Machine-learning estimates, not calculations

| Crystal | Functional | Remark | Result |
|---|---|---|---|
| BaPd (010)/PrPt2 (110) | ML-estimated r²SCAN+rVV10 | - | work of separation per unit area 1.82 J/m² |
| BaMg2Sb2 (10-11)/Ca2Ge (100) | ML-estimated r²SCAN+rVV10 | - | work of separation per unit area 0.95 J/m² |
| Mg (0001)/Pt2Si (112) | ML-estimated r²SCAN+rVV10 | - | work of separation per unit area 2.82 J/m² |
| ZrSi2 (021)/Bi2O3 (010) | ML-estimated r²SCAN+rVV10 | this method failed a lab check: work of separation | work of separation per unit area 0.84 J/m² |
| Cmcm SrSn(111) on Pm-3m YMg(110) | ML-estimated r²SCAN+rVV10 | - | work of separation per unit area 1.61 J/m² |
| WP2 (021)/NiSb (10-10) | ML-estimated r²SCAN+rVV10 | - | work of separation per unit area 1.01 J/m² |
| Pm-3m Ti3AlN(100) on R-3m LiRhO2(10-14) | ML-estimated r²SCAN+rVV10 | this method failed a lab check: work of separation | work of separation per unit area 4.18 J/m² |
| P6/mmm MgB2(0001) on P21/c Co2Al9(101) | ML-estimated r²SCAN+rVV10 | - | work of separation per unit area 4.08 J/m² |
| Cu3Al (001)/TaGe2 (0001) | ML-estimated r²SCAN+rVV10 | - | work of separation per unit area 3.11 J/m² |
| Ni (111)/YCu5 (0001) | ML-estimated r²SCAN+rVV10 | - | work of separation per unit area 3.9 J/m² |
| hexagonal Co (10-11)/BaS (100) | ML-estimated r²SCAN+rVV10 | this method failed a lab check: work of separation | work of separation per unit area 1.27 J/m² |
| WB2 (0001)/ScGe2 (010) | ML-estimated r²SCAN+rVV10 | - | work of separation per unit area 4.7 J/m² |
| Sn(100) on V2O5(001) (shcherbinaite structure) | ML-estimated r²SCAN+rVV10 | this method failed a lab check: a work of adhesion's change between two substrates | interface separation energy 0.65 J/m² |
| I4/mcm W5Si3(110) on Pmmn Cu3Sn(100) | ML-estimated r²SCAN+rVV10 | - | work of separation per unit area 3.33 J/m² |
| Cmcm ZrSi2(010) on R-3m RbSmO2(0001) | ML-estimated r²SCAN+rVV10 | this method failed a lab check: work of separation | work of separation per unit area 0.44 J/m² |
| AuZn (111)/Cr2AlC (0001) | ML-estimated r²SCAN+rVV10 | - | work of separation per unit area 3.72 J/m² |
| CoSi2 (111)/Ni3B (001) | ML-estimated r²SCAN+rVV10 | - | work of separation per unit area 4.02 J/m² |
| ThN (111)/Co2Al9 (101) | ML-estimated r²SCAN+rVV10 | - | work of separation per unit area 3.29 J/m² |
| HfSiS (001)/MgAl2C2 (0001) | ML-estimated r²SCAN+rVV10 | this method failed a lab check: work of separation | work of separation per unit area 0.56 J/m² |
| Cu (001) deposited on Si3N4 (0001) (α-silicon nitride type) | ML-estimated r²SCAN+rVV10 | this method failed its lab check | interface separation energy 1.93 J/m² |
| Ca(001) on Na2O(111) (antifluorite structure) | ML-estimated r²SCAN+rVV10 | this method failed a lab check: a work of adhesion's change between two substrates | interface separation energy 0.42 J/m² |
| TaNi3 (010)/CaMg2Sb2 (0001) | ML-estimated r²SCAN+rVV10 | this method failed a lab check: work of separation | work of separation per unit area 2.59 J/m² |
| Ti3AlN (110)/PtSi (101) | ML-estimated r²SCAN+rVV10 | - | work of separation per unit area 4.04 J/m² |
| ThTe (110)/Pd3Te2 (010) | ML-estimated r²SCAN+rVV10 | - | work of separation per unit area 2.09 J/m² |